Estimated by a model fitted to DFT

P6_3/mcm Y5Ge3 (10-10) on an Imma BaPbO3 (100) substrate; ML-estimated r2SCAN+rVV10 (remark: this method failed a lab check: work of separation); separation work: 5.78 J/m^2
Rh(111) on LiCl(110) (rock salt structure); ML-estimated r2SCAN+rVV10 (remark: this method failed a lab check: a work of adhesion's change between two substrates); ideal work of separation (W_sep): 0.66 J/m^2
Fd-3m YPt2 (110) on a Cmc2_1 Cs2Se3 (010) substrate; ML-estimated r2SCAN+rVV10 (remark: this method failed a lab check: work of separation); separation work: 1.04 J/m^2
I4_1/amd MoB (001) on a P6_3/mmc K3Bi (10-11) substrate; ML-estimated r2SCAN+rVV10 (remark: this method failed a lab check: work of separation); separation work: 0.93 J/m^2
P4_2/mnm TaO2 (101) on a P4_2/mnm ZnF2 (110) substrate; ML-estimated r2SCAN+rVV10 (remark: this method failed a lab check: work of separation); separation work: 1.63 J/m^2
Pnma Co2Si (001) on an I-42d CdSnAs2 (101) substrate; ML-estimated r2SCAN+rVV10 (remark: this method failed a lab check: work of separation); separation work: 1.85 J/m^2
Pnnm CrB4 (100) on a P6_3/mmc Ti (10-10) substrate; ML-estimated r2SCAN+rVV10; separation work: 6.97 J/m^2
P6_3/mmc Ti (10-10) on a P4_2/mnm SnO2 (110) substrate; ML-estimated r2SCAN+rVV10 (remark: this method failed a lab check: work of separation); separation work: 4.93 J/m^2
Pm-3m NdZn (100) on a Fd-3m LiGa (111) substrate; ML-estimated r2SCAN+rVV10; separation work: 1.76 J/m^2
Pnma P2O5 (100) on a P4_2/mnm SnO2 (100) substrate; ML-estimated r2SCAN+rVV10; separation work: 0.24 J/m^2
Fm-3m Ir (110) on a R-3m Sr2NI (10-11) substrate; ML-estimated r2SCAN+rVV10 (remark: this method failed a lab check: work of separation); separation work: 1.55 J/m^2
Pm-3m TmIn3 (110) on a Pm-3m VIr3 (100) substrate; ML-estimated r2SCAN+rVV10; separation work: 3.68 J/m^2
I4/mmm In (110) on a P6_3/mmc Mg (0001) substrate; ML-estimated r2SCAN+rVV10; separation work: 1.11 J/m^2
P6_3/mmc Hf (10-10) on a Fm-3m ScS (100) substrate; ML-estimated r2SCAN+rVV10; separation work: 1.92 J/m^2
P63/mmc Zr(10-11) on Pbam Ca2SnO4(010); ML-estimated r2SCAN+rVV10 (remark: this method failed a lab check: work of separation); separation work: 5.03 J/m^2
Pm-3m TiTc (110) on a P4/mmm CoPt (001) substrate; ML-estimated r2SCAN+rVV10; separation work: 4.95 J/m^2
Pm-3m LuMg (100) on a R-3m LiRhO2 (10-14) substrate; ML-estimated r2SCAN+rVV10 (remark: this method failed a lab check: work of separation); separation work: 4.09 J/m^2
I4/m Nb5Te4 (110) on an I-42d SiO2 (100) substrate; ML-estimated r2SCAN+rVV10 (remark: this method failed a lab check: work of separation); separation work: 1.12 J/m^2
Fm-3m ScB12 (100) on an Im-3m Nb (100) substrate; ML-estimated r2SCAN+rVV10; separation work: 5.16 J/m^2
F-43m ZnS (110) on a Cc Cu2SnS3 (010) substrate; ML-estimated r2SCAN+rVV10; separation work: 1.32 J/m^2
Pm-3m TbMg(111) on P42/nmc Nb4O5(100); ML-estimated r2SCAN+rVV10; separation work: 3.21 J/m^2
P2_1/c MoO2 (10-1) on a P-3m1 CaMg2As2 (0001) substrate; ML-estimated r2SCAN+rVV10 (remark: this method failed a lab check: work of separation); separation work: 0.99 J/m^2
Pm-3m LaMg(100) on P42/mnm TaO2(110); ML-estimated r2SCAN+rVV10; separation work: 2.34 J/m^2
Pmmn Cu3Ge(001) on Fd-3m LaNi2(100); ML-estimated r2SCAN+rVV10; separation work: 2.71 J/m^2